README: all listed values are machine-learned estimates of what the stated method would give and should not be cited as calculations or measurements. Some random noise has been added.

ML-estimated HSE puts the trap binding energy (last interstitial only, all species neutral, positive if trapped) for diamond-cubic Ge (Fd-3m) containing Cu at an interstitial site attached to a vacancy with three Zn on neighbouring lattice sites at 2.1 eV.
The ML-estimated HSE functional places the pair binding energy (energy cost of separating the pair) for neutral pair from neutral constituents for interstitial F next to interstitial Zn in diamond cubic Si (Fd-3m) at about 1.22 eV.
According to ML-estimated HSE, the pairing energy (neutral defects, energy cost of separating the pair) for Ga on Ge's site next to interstitial Na in zinc-blende SiGe (F-43m, an ordered alloy) equals 1.7 eV.
Evaluating the pairing energy (neutral defects, positive = bound) for a complex of a Fe interstitial and Ge-site Li in zinc-blende SiGe (an ordered alloy) with ML-estimated HSE gives 3.7 eV.
The ML-estimated HSE value of the total binding energy (energy released on assembling the neutral cluster from isolated neutral defects) for a vacancy whose nearest neighbours include two Ge and two C in Si is 1.88 eV.
Entry for a pair made of a calcium-for-germanium substitution and an arsenic-for-germanium substitution in zincblende SiGe (alloy in an ordered configuration): ML-estimated HSE binding energy (positive if they attract) (between neutral defects) = about 1.5 eV.
Density functional theory with ML-estimated HSE puts the binding energy (positive if they attract) (between neutral defects) for a pair made of tantalum at an interstitial site and a lanthanum substitutional in α-Ge at 2.28 eV.
At the ML-estimated HSE level, the binding energy (positive if they attract) (between neutral defects) for Sr substituting for Si paired with Zr substituting for Ge in zincblende Si0.5Ge0.5 (F-43m, long-range-ordered alloy) is 2.32 eV.
Within the ML-estimated HSE approximation, the binding energy of the complex (energy released on pairing) for neutral pair from neutral constituents for H on Ge's site next to Ta on Ge's site in diamond-cubic Ge (Fd-3m) takes the value 2.34 eV.
The value we adopt for the ML-estimated HSE pairing energy (positive means attraction) for neutral defects of In on Ge's site next to W on Ge's site in zinc-blende SiGe (F-43m, an ordered alloy) is 0.2 eV.
In the case of the SnV complex in α-Ge after capturing interstitial O (remark: all defects neutral), the incremental interstitial binding energy from ML-estimated HSE is 1.33 eV.
With the ML-estimated HSE functional, the full dissociation energy (cost of separating the cluster into a vacancy and individual dopants, all neutral) for a monovacancy with one Te and three P substituted in its first shell in diamond-cubic Ge works out to about 6.6 eV.
The ML-estimated HSE data give the pair binding energy (positive = bound) for neutral defects for a nearest-neighbor In_Si–Oᵢ pair in zinc-blende Si₀.₅Ge₀.₅ (ordered alloy) as 0.3 eV.
